Properties predicted by machine learning for possibly hypothetical materials (not simulated directly):

compound; symmetry; functional; result
K2Ca2OTe2; I4/mmm; ML-DFT-r2SCAN; r2SCAN electronic dielectric constant 4.35
CH4NaMnV2O7·3H2O; Cc; ML-DFT-HSE06; clamped-ion dielectric permittivity ε(∞) 2.80
Hf2TiSb4O12; Pc; ML-DFT-HSE06; clamped-ion dielectric permittivity ε(∞) 4.71
CsMgBi; P213; ML-DFT-HSE06; clamped-ion dielectric permittivity ε(∞) 8.6
V2RuSi6; C222; ML-DFT-r2SCAN; clamped-ion dielectric permittivity ε(∞) 25.6
LiAl2NbO6; R3; ML-DFT-r2SCAN; clamped-ion dielectric permittivity ε(∞) 4.01
MnP4O11; P21/c; ML-DFT-HSE06; clamped-ion dielectric permittivity ε(∞) 2.38
Hg4Se3S; R3m; ML-DFT-r2SCAN; r2SCAN electronic dielectric constant 12.6
BiGaCl6; Cm; ML-DFT-HSE06; clamped-ion dielectric permittivity ε(∞) 3.19
Tb10Ge2O19; Pm; ML-DFT-HSE06; clamped-ion dielectric permittivity ε(∞) 3.58
LiGaSi; I-4; ML-DFT-HSE06; clamped-ion dielectric permittivity ε(∞) 17.2
KNbI6; C2/c; ML-DFT-r2SCAN; r2SCAN electronic dielectric constant 7.69
KBa4Sb3O; I4/mcm; ML-r2SCAN and r2SCAN+rVV10; clamped-ion dielectric permittivity ε(∞) 6.98
Ni2O(SO4); C2/m; ML-r2SCAN and HSE06; clamped-ion dielectric permittivity ε(∞) 3.03
NaBiF6; R-3; ML-DFT-r2SCAN; clamped-ion dielectric permittivity ε(∞) 2.08
CaMg5As2O2N6; Pm; ML-DFT-r2SCAN; clamped-ion dielectric permittivity ε(∞) 4.14
CaCo2O(PO4)2; Pnma; ML-DFT-HSE06; clamped-ion dielectric permittivity ε(∞) 3.78
Rb3Sn2S2O6F9; Pnma; ML-r2SCAN and HSE06; clamped-ion dielectric permittivity ε(∞) 2.22
AgTiVO5; P2; ML-DFT-HSE06; clamped-ion dielectric permittivity ε(∞) 4.83
(NH4)2Cd(NH3)2(C2O4)F2; P-1; ML-DFT-r2SCAN; r2SCAN electronic dielectric constant 2.37
Be8SiC5; I-4m2; ML-DFT-r2SCAN; r2SCAN electronic dielectric constant 7.14
Ca2PdHf2O8; C2/m; ML-DFT-r2SCAN; clamped-ion dielectric permittivity ε(∞) 4.34
GaAlP2; P-4m2; ML-DFT-r2SCAN; r2SCAN electronic dielectric constant 8.4
BaSr2In2O6; I4mm; ML-DFT-HSE06; clamped-ion dielectric permittivity ε(∞) 3.74
CaTi5O11; P21/c; ML-DFT-r2SCAN; clamped-ion dielectric permittivity ε(∞) 5.50
Ca6Ta4Ru9Se24O10; Pc; ML-DFT-HSE06; clamped-ion dielectric permittivity ε(∞) 9.3
calciotantite (CaTa4O11); -; ML-DFT-r2SCAN; clamped-ion dielectric permittivity ε(∞) 4.78
Ti4Mn3Se6O21F15; P-3; ML-r2SCAN+U+rVV10 and HSE06; clamped-ion dielectric permittivity ε(∞) 2.86
K2BaAlIn3Se7; P212121; ML-DFT-r2SCAN; r2SCAN electronic dielectric constant 5.77
Sc3Au3Sb4; I-43d; ML-DFT-r2SCAN; clamped-ion dielectric permittivity ε(∞) 28.0
Na3In(PO4)2; C2/m; ML-DFT-r2SCAN; r2SCAN electronic dielectric constant 2.66
NiGeSe3; C2/m; ML-DFT-r2SCAN; r2SCAN electronic dielectric constant 8.9